# Learned estimates of DFT results for real and hypothetical materials (not first-principles results)

## non-crystalline silicon titanium calcium oxide (Ti/(Si+Ti+Ca) = 0.31, Ca/(Si+Ti+Ca) = 0.3)
ML-DFT-r2SCAN results
remark: a learned potential made the glass
ε_s: 11.5

## non-crystalline tin gallium tungsten oxide (Ga/(Sn+Ga+W) = 0.26, W/(Sn+Ga+W) = 0.15)
ML-DFT-r2SCAN results
remark: a learned potential made the glass
ε_s: 13.6

## non-crystalline lanthanum zinc oxide (Zn/(La+Zn) = 0.13)
ML-DFT-r2SCAN results
remark: a learned potential made the glass
ε_s: 25.8

## non-crystalline yttrium aluminum oxide (Y0.57Al0.43O1.5)
ML-DFT-r2SCAN results
remark: a learned potential made the glass
ε_s: 14.4

## non-crystalline TiCaON (31.2 at.% Ti, 10.4 at.% Ca, 29.2 at.% O and 29.2 at.% N)
ML-DFT-r2SCAN results
remark: a learned potential made the glass
ε_s: 28.3

## non-crystalline tantalum barium germanium oxide (Ba/(Ta+Ba+Ge) = 0.13, Ge/(Ta+Ba+Ge) = 0.1)
ML-DFT-r2SCAN results
remark: a learned potential made the glass
ε_s: 16.9

## amorphous Hf34Nb29Sn26Ge11 oxide
ML-DFT-r2SCAN results
remark: a learned potential made the glass
ε_s: 16.5

## non-crystalline barium niobium scandium oxide (Nb/(Ba+Nb+Sc) = 0.17, Sc/(Ba+Nb+Sc) = 0.08)
ML-DFT-r2SCAN results
remark: a learned potential made the glass
ε_s: 16.9

## amorphous Si25Ga6Te32Sn37
ML-DFT-r2SCAN results
remark: a learned potential made the glass
ε_s: 26.7

## non-crystalline lanthanum aluminum hafnium oxide (Al/(La+Al+Hf) = 0.28, Hf/(La+Al+Hf) = 0.19)
ML-DFT-r2SCAN results
remark: a learned potential made the glass
ε_s: 19.9

## non-crystalline SiMgON (23.9 at.% Si, 15.9 at.% Mg, 52.9 at.% O and 7.2 at.% N)
ML-DFT-r2SCAN results
remark: a learned potential made the glass
ε_s: 6.98

## non-crystalline As–Sb–Se (19 at.% As, 43 at.% Sb and 38 at.% Se)
ML-DFT-r2SCAN results
remark: a learned potential made the glass
ε_s: 29.5